Approximate values: calculated results with some random noise added.

The band offset shift (Si0.75Ge0.25 − Si) for the Si0.75Ge0.25/Si(001) heterojunction with Pb on an interfacial Ge or Si site (sheet concentration of 0.84×10¹⁴ atoms/cm²) (remark: the alloy is an ordered stand-in), according to approximate r²SCAN, is about -0.01 eV.
Applied to Al on Ge's site next to Si on Ge's site in α-quartz GeO2 (P3121), approximate HSE gives the (0/1−) acceptor level below the conduction band as about 4.4 eV.
Based on approximate r2SCAN+rVV10, the Wad (unrelaxed) for monolayer HfS2 on NiSi2(110) is estimated at 0.5 J/m2.
We report the approximate r²SCAN segregation energy from bulk Al0.5Ga0.5As for Al0.5Ga0.5As on GaAs(001) with F incorporated interstitially at the interface (sheet concentration of 1.56×10¹⁴ atoms/cm²) as about -0.03 eV.
In the approximate r2SCAN+rVV10 with HSE06 band edges description of Pmc21 AlInN2(010) [wurtzite (10-10)] on Pa-3 SrN2O6(111), the band offset VBM(film) − VBM(substrate) is about 4.21 eV.
The approximate r2SCAN+rVV10 with HSE06 band edges band offset VBM(bottom layer) − VBM(top layer) for 1L-InSe/1L-MoSeTe (remark: this method failed a lab check: barrier for holes) is 1.7 eV.
In the case of Ga on Al's site next to Mg on Al's site in alpha-Al2O3 (R-3c), the pairing energy for Fermi level in the middle of the gap (positive = bound) from approximate HSE is 0.2 eV.
The pairing energy for Pt(Si)[1−] + F(i)[1+] ⇌ (Pt(Si)-F(i))[0] (positive = bound) obtained with approximate r²SCAN for Pt on Si's site next to interstitial F in diamond cubic Si (Fd-3m) is about 0.9 eV.
If approximate r2SCAN with HSE06 band edges is used for the Cu2As/SiGe(001) metal-semiconductor junction (remark: this method failed its lab check), the resulting electron barrier height is about 0.4 eV.
What does approximate PBE0 give for the pairing energy for N(O)[1−] + S(O)[0] ⇌ (N(O)-S(O))[1−] (positive = bound) of N on O's site next to S on O's site in α-quartz SiO2 (P3221)? about -0.16 eV.
Density functional theory with approximate r2SCAN+rVV10 with HSE06 band edges puts the band offset VBM(bottom layer) − VBM(top layer) for 1L-WTeS/1L-PtSeS (remark: this method failed a lab check: barrier for holes) at -1.0 eV.
If you need the work of separation (WoS) for P42/nmc Nb4O5(100) on Cmc21 Si2N2O(110) (remark: this method failed a lab check: work of separation), approximate r2SCAN+rVV10 gives 3.3 J/m2.
